{"compound": "Al2CaGeN4", "space_group": "I-42m", "method": "ML-hybrid DFT (HSE06)", "predicted band gap [eV]": 4.21}
{"compound": "Cs2LiMgSn2As6", "space_group": "P-4m2", "method": "ML-hybrid DFT (HSE06)", "predicted band gap [eV]": 0.00}
{"compound": "Cu2SrBaS3", "space_group": "C2/c", "method": "ML-hybrid DFT (HSE06)", "predicted band gap [eV]": 2.22}
{"compound": "H26C33S4N2O5", "space_group": "P-1", "method": "ML-hybrid DFT (HSE06)", "predicted band gap [eV]": 2.31}
{"compound": "AuRhAgTi4Ca4N5", "space_group": "Cm", "method": "ML-hybrid DFT (HSE06)", "predicted band gap [eV]": 0.00}
{"compound": "K3TaSe4", "space_group": "I-43m", "method": "ML-DD-r2SCANH with spin-orbit coupling", "predicted band gap [eV]": 3.61}
{"compound": "Lu2SrH4O2", "space_group": "P-3m1", "method": "ML-hybrid DFT (HSE06)", "predicted band gap [eV]": 2.34}
{"compound": "Cr2PoTe2", "space_group": "P-1", "method": "ML-hybrid DFT (HSE06)", "predicted band gap [eV]": 0.00}
{"compound": "W2Sc6SO15", "space_group": "P21/c", "method": "ML-hybrid DFT (HSE06)", "predicted band gap [eV]": 2.20}
{"compound": "Ca6Co3RhO12", "space_group": "R-3", "method": "ML-hybrid DFT (HSE06)", "predicted band gap [eV]": 1.39}
{"compound": "Ti3MnO6", "space_group": "R3", "method": "ML-hybrid DFT (HSE06)", "predicted band gap [eV]": 1.32}
{"compound": "Ca4Si2RhAu", "space_group": "I-43m", "method": "ML-hybrid DFT (HSE06)", "predicted band gap [eV]": 0.00}